Approximate values from a learned model for known or invented materials (not simulated directly)

C17H15ClO3S (space group P-1) by ML-r2SCAN => energy of formation -0.15 eV per atom
MgScIn (space group P4/nmm) by ML-r2SCAN => bulk modulus 56 GPa
Si0.68B0.23Al0.09O0.74N0.74 glass by ML-r2SCAN+rVV10 (remark: a learned potential made the glass) => density 2.58 g/cm³
KRbLa4O4Te3 (space group P4/mmm) by ML-r2SCAN => energy of formation -2.80 eV per atom